ZrMn₄Ni₄₂W₄ (#47), neutral W monovacancy, W-rich growth conditions
functional: ML-DFT-r2SCAN
formation energy: 1.50 eV